Surrogate-model predictions

When Ag2SnSe2O [Cmc21, No. 36] is calculated with ML-r2SCAN+rVV10, the elastic constant (C13) is 41 GPa.